Surrogate-model predictions

Si-terminated V3Si (111) (A15 type) covered by Au (001); surrogate r²SCAN+rVV10 (remark: this method has passed no lab check, and failed one on pairs that react); work of separation: 3.3 J/m²